All values below are estimates from a machine-learned model of what the named method would give, not calculations or measurements. Some random noise has been added.

As for Nb at a site normally held by Be paired with the Zn-on-Be substitution at nearest-neighbour distance in BeO (P63mc), the pair dissociation energy (energy needed to split the neutral pair into isolated neutral defects) with ML-HSE06 comes out at 1.3 eV.
We report the ML-HSE06 defect binding energy (pair and separate parts all uncharged, positive means bound) for the As-on-Zn substitution and the B interstitial side by side in zinc-blende ZnS as 3.0 eV.
ML-HSE06 predicts the pair stabilization energy (energy saved by combining two neutral defects into a neutral complex) for bixbyite Y2O3 with substitutional C on the O site sitting right next to Sr substituting for Y to be 1.09 eV.
With ML-HSE06, the pairing energy (isolated neutral defects minus neutral pair, positive if bound) for interstitial Ni directly beside a single H atom replacing N in AlN is 4.8 eV.
For a pair of adjacent defects in ZrSiO4 (I41/amd) comprising Cr at an interstitial site and one Sc atom in an interstitial position, the ML-HSE06 defect-pair binding energy (all species neutral, positive for attraction) is -0.1 eV.
Entry for the first-neighbour pair formed by the Cr_Sn substitutional defect and N substituting for O in SnO2: ML-HSE06 pairing energy (isolated neutral defects minus neutral pair, positive if bound) = 1.6 eV.
We report the ML-HSE06 binding energy (drop in energy from two distant neutral defects to one neutral pair) for an extra O atom between lattice sites in the first coordination shell of the S_O substitutional defect in rutile TiO2 as about 1.2 eV.
Entry for the Au_i defect and an extra vanadium atom between lattice sites on neighbouring sites in 3C-SiC: ML-HSE06 complex binding energy (sum of the two neutral formation energies minus that of the neutral pair) = 2.0 eV.
Property: defect-pair binding energy; system: a vacancy left by a missing Zn atom in the first coordination shell of an interstitial Pd atom in zinc-blende ZnSe (remark: all defects neutral); ML-HSE06 value: 3.7 eV.
With the ML-HSE06 functional, the pair binding energy (neutral charge states, negative if unbound) for In on the Sr sublattice and Ge on the Ti sublattice in adjacent positions in the SrTiO3 lattice works out to 0.4 eV.
[ML-HSE06] The binding energy (separated minus paired, all defects neutral) for a pair of adjacent defects in rutile GeO2 comprising interstitial vanadium and the Cu_i defect is 0.5 eV.
Within ML-HSE06, the defect-defect binding energy for the 1NN complex of Sc at an interstitial site with a single Te atom replacing O in SrTiO3 (remark: all defects neutral) comes to 0.7 eV.
We consider the F interstitial adjacent to an extra Cl atom between lattice sites in GaP, for which the ML-HSE06 pair dissociation energy (energy needed to split the neutral pair into isolated neutral defects) is 1.4 eV.
